These calculated values have been blurred a little, so none is exact.

Question: For Bi in place of N at the interface of AlN on GaN(0001) (2.85×10¹⁴ per cm²), what is the partition energy (inside AlN less inside GaN) in approximate DFT-r2SCAN? Answer: about 2.1 eV.
Approximate DFT-r2SCAN | Se replacing Ge or Si at the interface between Si0.5Ge0.5 and the Si(110) substrate (1.19 x 10^14 cm^-2) (remark: the alloy is an ordered stand-in) | partition energy (inside Si0.5Ge0.5 less inside Si) | -0.06 eV
For a system consisting of the Ge/Si0.25Ge0.75(001) heterojunction with an interfacial Ge or Si atom replaced by N (1.59 x 10^14 cm^-2) (remark: another sort of site lies lower; the alloy is an ordered stand-in), the approximate DFT-r2SCAN partition energy (inside Ge less inside Si0.25Ge0.75) is 0.20 eV.
Here the partition energy (inside In0.5Al0.5P less inside In0.5Ga0.5P) for substitutional Si on the Al, Ga or In site at the In0.5Al0.5P/In0.5Ga0.5P(001) heterointerface (1.55 x 10^14 cm^-2) is given by approximate DFT-HSE06 as 0.17 eV.
Applied to Sb replacing Ge or Si at the interface between Si0.5Ge0.5 and the Si(110) substrate (1.19 x 10^14 cm^-2) (remark: the alloy is an ordered stand-in), approximate DFT-r2SCAN gives the partition energy (inside Si0.5Ge0.5 less inside Si) as about 0.1 eV.
Here the partition energy (inside GaP less inside Si) for O (interstitial) at the boundary between the GaP layer and the underlying Si(001) (1.69 x 10^14 cm^-2) is given by approximate DFT-HSE06 as 1.32 eV.
What does approximate DFT-HSE06 give for the partition energy (inside AlAs less inside GaAs) of O in place of As at the interface of AlAs on GaAs(001) (1.56×10¹⁴ per cm²) (remark: a nearly equal site gives another shift)? -0.89 eV.
Q: What is the approximate DFT-r2SCAN partition energy (inside Si0.5Ge0.5 less inside Si) for Cl as an interstitial at the interface of Si0.5Ge0.5 on Si(110) (1.19×10¹⁴ per cm²) (remark: the alloy is an ordered stand-in)? A: -0.35 eV.
For F in an interfacial interstitial site of the Si-on-Si0.75Ge0.25(001) heterostructure (1.66 x 10^14 cm^-2) (remark: the alloy is an ordered stand-in), approximate DFT-r2SCAN gives the partition energy (inside Si less inside Si0.75Ge0.25) as about 0.0 eV.
Modelling Cu as an interstitial at the interface of Si0.5Ge0.5 on Si(001) (1.69×10¹⁴ per cm²) (remark: another sort of site lies lower; the alloy is an ordered stand-in) with approximate DFT-r2SCAN, one finds that the partition energy (inside Si0.5Ge0.5 less inside Si) is 0.26 eV.
